Surrogate-model predictions

1. tetragonal NbP(103)/cubic Mo(110) interface: surrogate r²SCAN+rVV10 work of separation 4.3 J/m²
2. cubic LaZn(110)/trigonal TiTe₂(0001) interface: surrogate r²SCAN+rVV10 work of separation 1.4 J/m²
3. cubic TaC(100)/cubic VTc(110) interface: surrogate r²SCAN+rVV10 work of separation 3.7 J/m²
4. trigonal SiTe₂(0001)/trigonal GaAsO₄(0001) interface: surrogate r²SCAN+rVV10 (remark: this method failed a lab check: work of separation) work of separation 0.4 J/m²
5. cubic HoRh(110)/hexagonal NdGa₂(10-11) interface: surrogate r²SCAN+rVV10 work of separation 2.4 J/m²
6. trigonal CaMg₂Sb₂(0001)/cubic K₂Pt(111) interface: surrogate r²SCAN+rVV10 work of separation 0.6 J/m²
7. I41md TaAs(103) on Pnma ZrGe(001): surrogate r²SCAN+rVV10 work of separation 1.9 J/m²
8. Li(110) on top of fluorite-type CoSi₂(110): surrogate r²SCAN+rVV10 (remark: this method has passed no lab check, and failed one on pairs that react) work of separation 2.3 J/m²
9. tetragonal NbGa₃(112)/cubic K₃OI(100) interface: surrogate r²SCAN+rVV10 (remark: this method failed a lab check: work of separation) work of separation 1.8 J/m²
10. tetragonal V₈N(110)/hexagonal Tm(0001) interface: surrogate r²SCAN+rVV10 work of separation 3.4 J/m²
11. cubic ScRh₃(100)/tetragonal CuInS₂(110) interface: surrogate r²SCAN+rVV10 (remark: this method failed a lab check: work of separation) work of separation 2.5 J/m²
12. cubic ZrIr₃(100)/cubic MgIn₂S₄(100) interface: surrogate r²SCAN+rVV10 (remark: this method failed a lab check: work of separation) work of separation 2.5 J/m²
13. hexagonal Zr(10-10)/orthorhombic CdP₂(110) interface: surrogate r²SCAN+rVV10 (remark: this method failed a lab check: work of separation) work of separation 2.8 J/m²
14. tetragonal Ni₃P(101)/cubic TbZn(111) interface: surrogate r²SCAN+rVV10 work of separation 3.5 J/m²
15. hexagonal NbB₂(10-11)/rhombohedral Fe₂O₃(0001) interface: surrogate r²SCAN+rVV10 (remark: this method failed a lab check: work of separation) work of separation 1.7 J/m²
16. orthorhombic NiSb₂(010)/cubic BaF₂(110) interface: surrogate r²SCAN+rVV10 (remark: this method failed a lab check: work of separation) work of separation 0.2 J/m²